- α-CaF₂(111)/trigonal CaCd₂As₂(0001) interface: ML-r2SCAN+rVV10 with HSE06 band edges ΔEv (CaF₂ relative to CaCd₂As₂) -6.06 eV
- cubic KMgF₃(110)/orthorhombic Ba₃P₄(010) interface: ML-r2SCAN+rVV10 with HSE06 band edges ΔEv (KMgF₃ relative to Ba₃P₄) -6.83 eV
- cubic NaCl(100)/monoclinic ZrS₃(001) interface, coincidence cell 2: ML-r2SCAN+rVV10 with HSE06 band edges ΔEv (NaCl relative to ZrS₃) -0.93 eV
- Fd-3m La2Hf2O7(110) on Pnnm CaCl2(110): ML-r2SCAN+rVV10 with HSE06 band edges ΔEv (La₂Hf₂O₇ relative to CaCl₂) 0.94 eV
- monoclinic Nb₂O₅(001)/orthorhombic MgTe₂O₅(001) interface, coincidence cell 2: ML-r2SCAN+rVV10 with HSE06 band edges ΔEv (Nb₂O₅ relative to MgTe₂O₅) -2.33 eV
- cubic KCl(110)/tetragonal RuIn₃(101) interface: ML-r2SCAN+rVV10 with HSE06 band edges ΔEv (KCl relative to RuIn₃) -4.25 eV
- rhombohedral TiNb₃O₆(101̄1)/cubic AlAs(110) interface: ML-r2SCAN+rVV10 with HSE06 band edges ΔEv (TiNb₃O₆ relative to AlAs) -0.40 eV
- cubic Cu₃NbS₄(110)/trigonal MgAl₂C₂(101̄1) interface: ML-r2SCAN+rVV10 with HSE06 band edges ΔEv (Cu₃NbS₄ relative to MgAl₂C₂) -1.25 eV
- tetragonal BiOF(001)/tetragonal La₂O₂Te(103) interface: ML-r2SCAN+rVV10 with HSE06 band edges ΔEv (BiOF relative to La₂O₂Te) -3.37 eV
- P-3m1 MgCl2(0001) on Fd-3m C(111), fit 2: ML-r2SCAN+rVV10 with HSE06 band edges ΔEv (MgCl₂ relative to C) -1.75 eV
- cubic BaS(100)/tetragonal Si₃Ge(210) [diamond structure (310)] interface: ML-r2SCAN+rVV10 with HSE06 band edges ΔEv (BaS relative to Si₃Ge) -2.15 eV
- C2/m Gd3BiO3(100) on 6H SiC(0001)B: ML-r2SCAN+rVV10 with HSE06 band edges (remark: 4f levels left out) ΔEv (Gd₃BiO₃ relative to SiC) 2.42 eV
- cubic MgAl₂O₄(110)/wurtzite-derived Mg₂PN₃(100) interface: ML-r2SCAN+rVV10 with HSE06 band edges ΔEv (MgAl₂O₄ relative to Mg₂PN₃) -2.75 eV
- cubic HfO₂(111)/rhombohedral Bi₂GeTe₄(0001) interface: ML-r2SCAN+rVV10 with HSE06 band edges ΔEv (HfO₂ relative to Bi₂GeTe₄) -2.61 eV
- cubic BaF₂(110)/rhombohedral KLaTe₂(101̄4) interface: ML-r2SCAN+rVV10 with HSE06 band edges ΔEv (BaF₂ relative to KLaTe₂) -5.37 eV
- R-3c GaF3(01-12) on P43212 Y2Ge2O7(001): ML-r2SCAN+rVV10 with HSE06 band edges ΔEv (GaF₃ relative to Y₂Ge₂O₇) -2.84 eV
- trigonal MgBe₂N₂(101̄1)/4H SiC(112̄0) interface: ML-r2SCAN+rVV10 with HSE06 band edges ΔEv (MgBe₂N₂ relative to SiC) -0.85 eV
- Cmc21 Bi2SiO5(100) on R3m CsGeI3(11-20): ML-r2SCAN+rVV10 with HSE06 band edges ΔEv (Bi₂SiO₅ relative to CsGeI₃) -2.85 eV
- R-3 CaPtF6(01-12) on F-43m ZnS(110): ML-r2SCAN+rVV10 with HSE06 band edges ΔEv (CaPtF₆ relative to ZnS) -2.70 eV
- cubic MnSe(100)/double perovskite Ca₃WO₆(101̄) interface: ML-r2SCAN+rVV10 with HSE06 band edges ΔEv (MnSe relative to Ca₃WO₆) 3.06 eV
- I4/mmm Bi2O2Te(103) on P63mc ZnO(10-10): ML-r2SCAN+rVV10 with HSE06 band edges ΔEv (Bi₂O₂Te relative to ZnO) 1.98 eV
- I41/amd TiO2(112) on Pm-3m RbCaF3(100): ML-r2SCAN+rVV10 with HSE06 band edges ΔEv (TiO₂ relative to RbCaF₃) 1.60 eV
- P63mc BeO(10-10) on Cmc21 Si2N2O(110): ML-r2SCAN+rVV10 with HSE06 band edges ΔEv (BeO relative to Si₂N₂O) -1.74 eV
- cubic LiCl(100)/rhombohedral Ba₃W₂O₉(011̄2) interface: ML-r2SCAN+rVV10 with HSE06 band edges ΔEv (LiCl relative to Ba₃W₂O₉) -0.13 eV
- cubic AgSbF₆(100)/cubic GaN(110) interface: ML-r2SCAN+rVV10 with HSE06 band edges ΔEv (AgSbF₆ relative to GaN) -1.88 eV
- Cmcm Sr3Sn2O7(100) on F-43m InSb(111)A: ML-r2SCAN+rVV10 with HSE06 band edges ΔEv (Sr₃Sn₂O₇ relative to InSb) -3.29 eV
- tetragonal InGaP₂(100) [zincblende (110)]/cubic Rb₂S(110) interface: ML-r2SCAN+rVV10 with HSE06 band edges ΔEv (InGaP₂ relative to Rb₂S) 1.38 eV
- trigonal SiO₂(011̄1)/orthorhombic MgB₇(010) interface: ML-r2SCAN+rVV10 with HSE06 band edges ΔEv (SiO₂ relative to MgB₇) -4.47 eV
- P43212 Cu2S(100) on I41/amd HfSiO4(110): ML-r2SCAN+rVV10 with HSE06 band edges ΔEv (Cu₂S relative to HfSiO₄) 3.95 eV
- orthorhombic SrZrO₃(001)/cubic GaN(110) interface, coincidence cell 2: ML-r2SCAN+rVV10 with HSE06 band edges ΔEv (SrZrO₃ relative to GaN) -1.81 eV
- cubic RbH(100)/monoclinic V₂O₅(001) interface: ML-r2SCAN+rVV10 with HSE06 band edges ΔEv (RbH relative to V₂O₅) 1.99 eV
- tetragonal InPS₄(100)/rhombohedral Al₂O₃(0001) interface: ML-r2SCAN+rVV10 with HSE06 band edges ΔEv (InPS₄ relative to Al₂O₃) -0.10 eV